Immm Na2PtO2(011) on P42/mnm MgTa2O6(100)
functional: ML-r²SCAN+rVV10
remark: this method failed a lab check
ideal work of separation: 0.7 J/m2

I41/amd LuPO4(100) on P42/mmc PtS(100), fit 2
functional: ML-r²SCAN+rVV10
remark: this method failed a lab check
ideal work of separation: 0.8 J/m2

cubic InP(110) covered by orthorhombic Ag<sub>2</sub>GeO<sub>3</sub>(010)
functional: ML-r²SCAN+rVV10
remark: this method failed a lab check
ideal work of separation: 1.6 J/m2

I4/mmm NbPd3(101) on P4mm BaTiO3(100)
functional: ML-r²SCAN+rVV10
remark: this method failed a lab check
ideal work of separation: 2.9 J/m2

tetragonal MnF<sub>2</sub>(100) covered by body-centered tetragonal In(001)
functional: ML-r²SCAN+rVV10
remark: this method failed a lab check
ideal work of separation: 0.3 J/m2

Fm-3m TiN(100) on P-3m1 MgCl2(0001)
functional: ML-r²SCAN+rVV10
remark: this method failed a lab check
ideal work of separation: 0.3 J/m2

TiO<sub>2</sub>(100) (P4<sub>2</sub>/mnm) covered by cubic Mo<sub>3</sub>Ge(110), fit 2
functional: ML-r²SCAN+rVV10
remark: this method failed a lab check
ideal work of separation: 2.1 J/m2

Fm-3m Pt(100) on R-3m GeCuO2(01-12)
functional: ML-r²SCAN+rVV10
remark: this method failed a lab check
ideal work of separation: 2.1 J/m2

cubic ZnSe(110) covered by orthorhombic Ge<sub>2</sub>ON<sub>2</sub>(110), fit 2
functional: ML-r²SCAN+rVV10
remark: this method failed a lab check
ideal work of separation: 0.7 J/m2

orthorhombic Cu<sub>2</sub>GeTe<sub>3</sub>(010) covered by monoclinic Ag<sub>2</sub>SiS<sub>3</sub>(10-1)
functional: ML-r²SCAN+rVV10
remark: this method failed a lab check
ideal work of separation: 0.4 J/m2

Pm-3m CoAl(110) on F-43m CdTe(110), fit 2
functional: ML-r²SCAN+rVV10
remark: this method failed a lab check
ideal work of separation: 1.4 J/m2

rhombohedral BaSiF<sub>6</sub>(10-10) covered by antifluorite Mg<sub>2</sub>Si(111)
functional: ML-r²SCAN+rVV10
remark: this method failed a lab check
ideal work of separation: 0.4 J/m2

monoclinic TaON(100) covered by rhombohedral Ga<sub>7</sub>Te<sub>10</sub>(01-12)
functional: ML-r²SCAN+rVV10
remark: this method failed a lab check
ideal work of separation: 0.6 J/m2

P4/mbm Nb3B2(110) on I-42m Zr3GeO8(101)
functional: ML-r²SCAN+rVV10
remark: this method failed a lab check
ideal work of separation: 2.6 J/m2

cubic Y<sub>2</sub>O<sub>3</sub>(110) covered by tetragonal Nd<sub>2</sub>O<sub>2</sub>Te(103)
functional: ML-r²SCAN+rVV10
remark: this method failed a lab check
ideal work of separation: 1.3 J/m2

I4/mcm Mo5Si3(101) on P-3m1 Ni2In3(0001), fit 3
functional: ML-r²SCAN+rVV10
remark: this method failed a lab check
ideal work of separation: 3.0 J/m2

orthorhombic SrH<sub>2</sub>(100) covered by orthorhombic FeAl<sub>3</sub>Si<sub>2</sub>(001)
functional: ML-r²SCAN+rVV10
remark: this method failed a lab check
ideal work of separation: 1.6 J/m2

NaTl-type LiGa(100) covered by cubic CdTe(110)
functional: ML-r²SCAN+rVV10
remark: this method failed a lab check
ideal work of separation: 0.9 J/m2

L12 ScRh<sub>3</sub>(100) covered by bcc W(100)
functional: ML-r²SCAN+rVV10
remark: this method failed a lab check
ideal work of separation: 6.0 J/m2

cubic ZnGa<sub>2</sub>O<sub>4</sub>(111) covered by cubic BaZrO<sub>3</sub>(100)
functional: ML-r²SCAN+rVV10
remark: this method failed a lab check
ideal work of separation: 2.5 J/m2

hexagonal InN(11-20) covered by bcc Na(110)
functional: ML-r²SCAN+rVV10
remark: this method failed a lab check
ideal work of separation: 1.2 J/m2

rhombohedral MoS<sub>2</sub>(0001) covered by orthorhombic Sb<sub>2</sub>Se<sub>3</sub>(101)
functional: ML-r²SCAN+rVV10
remark: this method failed a lab check
ideal work of separation: 0.2 J/m2

cubic NaCl(100) covered by rhombohedral B<sub>6</sub>As(01-12)
functional: ML-r²SCAN+rVV10
remark: this method failed a lab check
ideal work of separation: 0.5 J/m2

Pm-3m CoAl(110) on P-3m1 SrMg2N2(10-11)
functional: ML-r²SCAN+rVV10
remark: this method failed a lab check
ideal work of separation: 1.1 J/m2

cubic TaN(100) covered by fluorite-type NiSi<sub>2</sub>(110)
functional: ML-r²SCAN+rVV10
remark: this method failed a lab check
ideal work of separation: 2.2 J/m2

orthorhombic MoO<sub>3</sub>(100) covered by tetragonal CdZnTe<sub>2</sub>(100) [zincblende (110)]
functional: ML-r²SCAN+rVV10
remark: this method failed a lab check
ideal work of separation: 0.2 J/m2

P-4m2 Si3Ge(110) [diamond structure (100)] on I-42d CuBSe2(101)
functional: ML-r²SCAN+rVV10
remark: this method failed a lab check
ideal work of separation: 1.5 J/m2

monoclinic Ga<sub>2</sub>Se<sub>3</sub>(010) covered by antifluorite Na<sub>2</sub>O(110)
functional: ML-r²SCAN+rVV10
remark: this method failed a lab check
ideal work of separation: 1.3 J/m2

cubic CsPbBr<sub>3</sub>(100) covered by monoclinic NbAs<sub>2</sub>(001)
functional: ML-r²SCAN+rVV10
remark: this method failed a lab check
ideal work of separation: 1.1 J/m2

rock-salt LiI(100) covered by hexagonal Nb<sub>3</sub>S<sub>4</sub>(10-10)
functional: ML-r²SCAN+rVV10
remark: this method failed a lab check
ideal work of separation: 0.6 J/m2

Si<sub>3</sub>Ru(112) (P-4m2) [diamond structure (110)] covered by fcc Ni(111)
functional: ML-r²SCAN+rVV10
remark: this method failed a lab check
ideal work of separation: 3.9 J/m2

rhombohedral CaCN<sub>2</sub>(11-20) covered by rock-salt TbN(100)
functional: ML-r²SCAN+rVV10
remark: this method failed a lab check
ideal work of separation: 0.9 J/m2